Estimates for ideal, clean interfaces

tetragonal Sn(100) grown on half-Heusler ThNiSn(110) | surrogate r2SCAN+rVV10 (remark: this method failed a lab check: work of separation) | work of separation W_sep 1.77 J m⁻²
TaN(10-10) (P-6m2) grown on hexagonal Ho(10-10) | surrogate r2SCAN+rVV10 | work of separation W_sep 3.27 J m⁻²
Tl(0001) on WB(110) (α-MoB structure) | surrogate r2SCAN+rVV10 (remark: this method has passed no lab check, and failed one on pairs that react) | work of separation W_sep 1.46 J m⁻²
bcc V(100) grown on hexagonal Mg(10-10) | surrogate r2SCAN+rVV10 | work of separation W_sep 2.26 J m⁻²
cubic Fe3O4(111) grown on orthorhombic SrCaGe(100) | surrogate r2SCAN+rVV10 (remark: this method failed a lab check: work of separation) | work of separation W_sep 2.21 J m⁻²
P4132 Ta3Al2C(100) on Pm-3m MgAg(100) | surrogate r2SCAN+rVV10 | work of separation W_sep 2.63 J m⁻²
RuAl(110) on top of TaN-ended ε-TaN-type TaN(11−21) | surrogate r2SCAN+rVV10 (remark: this method has passed no lab check, and failed one on pairs that react) | work of separation W_sep 3.38 J m⁻²
tetragonal Cr5B3(001) grown on kagome CoSn(10-10) | surrogate r2SCAN+rVV10 | work of separation W_sep 4.16 J m⁻²
Cmc21 Cs2S3(110) on I4/mcm TlInSe2(100) | surrogate r2SCAN+rVV10 | work of separation W_sep 0.34 J m⁻²
cubic ZrRu(110) grown on hexagonal Hf2S(0001) | surrogate r2SCAN+rVV10 | work of separation W_sep 4 J m⁻²
W(110) on top of NaCl(001) | surrogate r2SCAN+rVV10 (remark: this method failed a lab check: a work of adhesion's change between two substrates) | work of separation W_sep 0.4 J m⁻²
I4/m Ta4N5(100) on Pm-3m Ni3Si(100) | surrogate r2SCAN+rVV10 | work of separation W_sep 3.41 J m⁻²